Machine-learning estimates, not calculations

compound & symmetry & system & method & remark & result \\
\hline
2H-WS2 & P63/mmc & Cu atom occupying a W site paired with Zr on the W site & ML-estimated HSE06 & shallow levels aren't counted & transition level below conduction band (-2/-3) 0.31 eV \\
sinoite (Si2N2O) & - & nearest-neighbor pair of a Mg_Si substitution and a Be_Si substitution & ML-estimated HSE06 & shallow levels aren't counted & charge transition level (-2/-3) below the conduction band minimum 3.79 eV \\
polar orthorhombic HfO2 & - & B_Hf-Ta_Hf complex & ML-estimated HSE06 & shallow levels aren't counted & transition level below conduction band (-5/-6) 0.3 eV \\
4H-SiC & - & single Ag atom replacing Si directly beside B on the Si sublattice & ML-estimated HSE06 & shallow levels aren't counted & charge transition level (-1/-2) below the conduction band minimum 1.72 eV \\